Surrogate-model predictions

With surrogate r2SCAN+rVV10, we obtain for a cubic BaNbO3 (110)/tetragonal V3S (110) stack a W_sep of 1.71 J/m^2. With surrogate r2SCAN+rVV10, we obtain for Fm-3m YP(100) on Pm-3m BaSnO3(110) (remark: this method failed a lab check: work of separation) a W_sep of 1.38 J/m^2. With surrogate r2SCAN+rVV10, we obtain for a hexagonal WN (0001)/cubic ScNi2 (111) stack a W_sep of 6.1 J/m^2. Calculations on a cubic ThN (100)/hexagonal NbN (10-11) stack with surrogate r2SCAN+rVV10 yield a W_sep of 2.32 J/m^2. With surrogate r2SCAN+rVV10, we obtain for a tetragonal TlInSe2 (100)/tetragonal Na2HgO2 (001) stack a W_sep of 0.22 J/m^2. With surrogate r2SCAN+rVV10, we obtain for an orthorhombic Sr3As4 (110)/cubic InAs (100) stack a W_sep of 1.28 J/m^2. Calculations on a cubic Ca (111)/hexagonal Be (0001) stack with surrogate r2SCAN+rVV10 yield a W_sep of 2.12 J/m^2. Calculations on a cubic CsAu (110)/cubic Rb2SnCl6 (110) stack with surrogate r2SCAN+rVV10 yield a W_sep of 0.3 J/m^2.